crystal & symmetry & method & predicted E$_{g}$ [eV] \\
\hline
C28H16Bi4Ba2S2 & Cmm2 & ML-DFT-HSE06 & 1.87 \\